The numbers that follow are not calculations or measurements: all are machine-learned estimates of what the specified method would give. Some random noise has been added.

For the defect-pair binding energy for a single Co interstitial immediately neighbouring a single O interstitial in wurtzite AlN (remark: all defects neutral), the ML-HSE06 value is about 3.5 eV.
The predicted neutral complex binding energy for W at an interstitial site next to the Ta_Zr substitutional defect in ZrSiO4 (I41/amd), using ML-HSE06, is 0.3 eV.
For the pair binding energy (energy of the isolated neutral defects minus that of the neutral pair) of substitutional P on the Ca site paired with a single Bi atom replacing F at nearest-neighbour distance in CaF2 (Fm-3m), ML-HSE06 yields 6.7 eV.
We report the ML-HSE06 association energy (energy released on pairing, with all species neutral) for Se substituting for P in the first coordination shell of one Si atom in place of a host P atom in GaP as about 2.0 eV.
If ML-HSE06 is used for the Cr interstitial in the first coordination shell of interstitial Nb in SnO (P4/nmm) (remark: all defects neutral), the resulting pair binding energy is -0.6 eV.
With exchange and correlation described by ML-HSE06, the neutral-state binding energy for a complex of one Zr atom in an interstitial position and one Sc atom in an interstitial position at nearest-neighbour separation in wurtzite GaN is 0.67 eV.
In ML-HSE06, the defect-pair binding energy associated with the nearest-neighbour pair of one Cu atom in place of a host Ge atom and a single Se atom replacing O in GeO2 (P3121) (remark: all defects neutral) is 1.6 eV.
What does ML-HSE06 give for the pair binding energy of substitutional La on the Ga site adjacent to the Ba_Ga substitutional defect in zinc-blende GaAs (remark: all defects neutral)? 0.9 eV.
For the defect binding energy (pair and separate parts all uncharged, positive means bound) for interstitial W adjacent to a single Ta interstitial in cubic BN, the ML-HSE06 value is 4.2 eV.
